Estimates from a network trained on simulations for known or invented materials (not simulated directly).

We ran ML-r²SCAN on a-Sr0.52Si0.4Ta0.08O1.222N0.199 (remark: a learned potential made the glass) and found that its E_form is -2.9 eV atom⁻¹.
We ran ML-r2SCAN+D3 on a-As42Si8Se31S19 (remark: a learned potential made the glass) and found that its E_form is -0.1 eV atom⁻¹.